{"compound": "Y4Co2AlGe4", "space_group": "C2/m, No. 12", "method": "ML-r2SCAN", "reflectivity (650 nm) [%]": 49.2}
{"compound": "Y4IrPSe2", "space_group": "P2/m, No. 10", "method": "ML-r2SCAN+rVV10", "reflectivity (650 nm) [%]": 24.6}
{"compound": "CaRhZn2Ga", "space_group": "Imm2, No. 44", "method": "ML-r2SCAN", "reflectivity (650 nm) [%]": 67.2}
{"compound": "Hf4AgFSb2", "space_group": "C2/m, No. 12", "method": "ML-r2SCAN", "reflectivity (650 nm) [%]": 48.1}
{"compound": "Ni8AlAs2", "space_group": "Immm, No. 71", "method": "ML-r2SCAN", "reflectivity (650 nm) [%]": 63.7}
{"compound": "BaPt3In2", "space_group": "P6/mmm, No. 191", "method": "ML-r2SCAN", "reflectivity (650 nm) [%]": 66.7}
{"compound": "La3Ni8Au", "space_group": "R3m, No. 160", "method": "ML-r2SCAN", "reflectivity (650 nm) [%]": 57.0}
{"compound": "Zr4Mg3Ge2", "space_group": "P-3m1, No. 164", "method": "ML-r2SCAN", "reflectivity (650 nm) [%]": 51.5}
{"compound": "Sc6Al3In3Ga5MoPd12", "space_group": "Pmm2, No. 25", "method": "ML-r2SCAN", "reflectivity (650 nm) [%]": 54.5}
{"compound": "Mg3GeIrPd13Rh", "space_group": "F-43m, No. 216", "method": "ML-r2SCAN", "reflectivity (650 nm) [%]": 66.3}
{"compound": "BaZn11Al", "space_group": "C2/m, No. 12", "method": "ML-r2SCAN", "reflectivity (650 nm) [%]": 76.0}
{"compound": "Sr2Pt4Mo3", "space_group": "Cmce", "method": "ML-r2SCAN", "reflectivity (650 nm) [%]": 58.2}
{"compound": "NbIr4In3", "space_group": "Cc, No. 9", "method": "ML-r2SCAN", "reflectivity (650 nm) [%]": 54.2}
{"compound": "LaZnAl6", "space_group": "P4/mmm, No. 123", "method": "ML-r2SCAN", "reflectivity (650 nm) [%]": 64.3}
{"compound": "Sr2Pd4Ge3La", "space_group": "P-4m2, No. 115", "method": "ML-r2SCAN", "reflectivity (650 nm) [%]": 56.3}
{"compound": "Sc2Pd3P2", "space_group": "Pbam, No. 55", "method": "ML-r2SCAN", "reflectivity (650 nm) [%]": 48.6}
{"compound": "Pd2Au8Zn", "space_group": "P4/m, No. 83", "method": "ML-r2SCAN", "reflectivity (650 nm) [%]": 63.3}
{"compound": "Ba2Co4Ge3P", "space_group": "Pm, No. 6", "method": "ML-r2SCAN", "reflectivity (650 nm) [%]": 47.7}
{"compound": "Ni5RhSe8", "space_group": "F-43m, No. 216", "method": "ML-r2SCAN", "reflectivity (650 nm) [%]": 56.6}
{"compound": "SbTe2Se", "space_group": "Cmcm, No. 63", "method": "ML-r2SCAN+rVV10", "reflectivity (650 nm) [%]": 73.2}
{"compound": "Ti5Zn5Sn", "space_group": "P-6m2, No. 187", "method": "ML-r2SCAN", "reflectivity (650 nm) [%]": 53.8}
{"compound": "YCuIn4Ga", "space_group": "P4/mmm, No. 123", "method": "ML-r2SCAN", "reflectivity (650 nm) [%]": 70.8}
{"compound": "Ag2Nb2O7", "space_group": "R3m, No. 160", "method": "ML-r2SCAN", "reflectivity (650 nm) [%]": 18.7}
{"compound": "RhPd4Ga5", "space_group": "P4/mmm, No. 123", "method": "ML-r2SCAN", "reflectivity (650 nm) [%]": 59.1}
{"compound": "ZrNiAu3", "space_group": "C2/m, No. 12", "method": "ML-r2SCAN", "reflectivity (650 nm) [%]": 54.3}
{"compound": "Y3ScP5PbSe4", "space_group": "P4/mmm", "method": "ML-r2SCAN", "reflectivity (650 nm) [%]": 35.2}
{"compound": "Ca3Ti7Ga6Pt", "space_group": "P4/mmm, No. 123", "method": "ML-r2SCAN", "reflectivity (650 nm) [%]": 53.5}
{"compound": "Mg3In3AgAu2", "space_group": "C2/m, No. 12", "method": "ML-r2SCAN", "reflectivity (650 nm) [%]": 75.4}
{"compound": "Hf3Ag2Sn3Ru4Au4", "space_group": "I4mm, No. 107", "method": "ML-r2SCAN", "reflectivity (650 nm) [%]": 52.5}
{"compound": "YOsB2", "space_group": "Pnma, No. 62", "method": "ML-r2SCAN", "reflectivity (650 nm) [%]": 48.6}
{"compound": "Ni5CuLi4", "space_group": "P4/mmm, No. 123", "method": "ML-r2SCAN", "reflectivity (650 nm) [%]": 62.7}
{"compound": "LaRh3Ge2", "space_group": "Imma, No. 74", "method": "ML-r2SCAN", "reflectivity (650 nm) [%]": 55.5}